Calculated results with some random noise added

rhombohedral lithium tantalate, Au_i diffusion, triply positive by approximate HSE06 => three-dimensional migration energy 1.76 eV